Calculated results with some random noise added

- wurtzite AlN (space group P63mc), complex of the Zn-on-Al substitution and the Zn_Al substitutional defect at nearest-neighbour separation: approximate HSE06 position of the 0/-1 level above the VBM 0.6 eV
- HfZrO4 (space group Pc), W_Hf-V_O pair, an ordered alloy: approximate HSE06 +4/+3 level, VBM-referenced 2.93 eV
- polar orthorhombic HfO2 (space group Pca21), Al_Hf-Sr_Hf complex: approximate HSE06 (remark: the host may rearrange around Al_Hf–Sr_Hf(+3); the host may rearrange around Al_Hf–Sr_Hf(0)) +3/0 level, VBM-referenced -0.16 eV
- alpha-Al2O3 (space group R-3c), C at a site normally held by O next to the Zr-on-Al substitution: approximate HSE06 thermodynamic +2/+1 level above the valence band 2.08 eV
- wurtzite GaN, nearest-neighbor pair of manganese on the gallium site and lithium at a gallium site: approximate HSE06 thermodynamic charge transition level (-1/-2) from the valence band 1.69 eV